Surrogate-model predictions

- Ca$_{2}$SiO$_{4}$(100) with a KZnF$_{3}$(110) overlayer: ML-estimated r2SCAN+rVV10 work of separation 0.62 J/m²
- Li$_{3}$TaO$_{4}$(001) with a cubic TaN(100) overlayer: ML-estimated r2SCAN+rVV10 (remark: this method failed a lab check: work of separation) work of separation 2.09 J/m²
- In(001) with a Cu(100) overlayer: ML-estimated r2SCAN+rVV10 work of separation 2.11 J/m²
- ZrSi$_{2}$(021) with an Ir(110) overlayer: ML-estimated r2SCAN+rVV10 work of separation 5.07 J/m²
- Ag(001) coating on SiO$_{2}$(100) (rutile type): ML-estimated r2SCAN+rVV10 (remark: this method failed a lab check: a work of adhesion's change between two substrates) work of separation 0.47 J/m²
- InP(110) with an AgAlSe$_{2}$(103) overlayer: ML-estimated r2SCAN+rVV10 work of separation 0.7 J/m²
- Ba$_{3}$SnO(110) with a Ti$_{2}$O(0001) overlayer: ML-estimated r2SCAN+rVV10 work of separation 1.27 J/m²
- C2/c ZrMo2O8(20-1) on P-3m1 HfSe2(0001): ML-estimated r2SCAN+rVV10 work of separation 0.2 J/m²
- TlF$_{3}$(010) with a TaN(10-11) [P-62m] overlayer: ML-estimated r2SCAN+rVV10 (remark: this method failed a lab check: work of separation) work of separation 4.64 J/m²
- Na(110) coating on Co2Si-type Ni$_{2}$Si(100): ML-estimated r2SCAN+rVV10 (remark: this method has passed no lab check, and failed one on pairs that react) work of separation 1.57 J/m²
- Cu$_{3}$Au(110) with a TiSi$_{2}$(001) [Cmcm] overlayer: ML-estimated r2SCAN+rVV10 work of separation 2.78 J/m²
- Ti$_{2}$AlC(0001) with a β-Co(111) overlayer: ML-estimated r2SCAN+rVV10 work of separation 4.83 J/m²